A fitted model's guesses for known or invented materials.

Zr2Fe5B2Sb (space group P4/mbm), (001) surface | ML-r²SCAN | work function 4.3 eV
Rb$_2$Hf(OH)$_6$ (space group R$\bar{3}$, rhombohedral) | ML-r²SCAN | hole mass 8 m_e